These calculated values have been blurred a little, so none is exact

monoclinic ZrO2 in P21/c, V_O defect with substitutional Al on the Zr site as its nearest neighbour by approximate HSE06 -> ε(+2/+1) above the valence band maximum 0.86 eV
sapphire (Al2O3), iron replacing an aluminum atom by approximate HSE06 -> transition level above valence band (+1/0) 1.06 eV
monoclinic Ga2O3, C atom occupying an O site paired with Zr at a Ga site by approximate HSE06 (remark: C_O–Zr_Ga(+4) has rearranged away from the named sites; C_O–Zr_Ga(+4) may not be converged) -> transition level above valence band (+4/+1) 1.89 eV
Hf0.5Zr0.5O2 in hafnia's polar orthorhombic form, with Hf and Zr in alternate (001) planes, Al_Hf-F_O pair by approximate HSE06 -> -1/-2 thermodynamic level (from VBM) 5.39 eV